Li-Ca-Bi compound LiCaBi (No. 62), (001) surface, from the bulk band edges by ML-r2SCAN+rVV10 -> ionization energy 2.53 eV
C6H17BClN (No. 4) by ML-r2SCAN+rVV10 -> mean electron effective mass 1.50 m_e
tetragonal MgAs4(101) covered by face-centered cubic Pb(110) by ML-r2SCAN+rVV10 (remark: this method failed a lab check) -> work of separation 0.75 J/m²
Sn86Ge14 metallic glass by ML-r2SCAN (remark: a learned potential made the glass) -> static dielectric constant 26.0
CuS (P4/nmm), (100) surface by ML-r2SCAN -> adsorption energy of OH by r2SCAN 0.81 eV
hexagonal LaCu2(10-11) covered by cubic TaC(100) by ML-r2SCAN+rVV10 (remark: this method failed a lab check) -> work of separation 2.25 J/m²
zinc vanadium fluoride ZnVF6 (No. 148) by ML-r2SCAN+U (remark: without LO-TO splitting) -> highest zone-center phonon frequency 652 cm-1
zirconium niobium palladium nitride Zr8Nb7PdN16 (No. 2) by ML-r2SCAN -> formation energy -1.50 eV/atom
Cs6CdAs2Se (No. 166), neutral Se vacancy defect, Se-rich growth conditions by ML-r2SCAN+rVV10 -> formation energy 4.14 eV
a-Si0.52Mg0.25Sc0.23O1.251N0.256 by an ML model of a learned potential -> density 2.90 g/cm³
K3SrTeBr3 (No. 123), (103) surface by ML-r2SCAN+rVV10 -> ionization energy 4.17 eV
InRhVO6 (Cmcm) by ML-r2SCAN -> predicted band gap 0.00 eV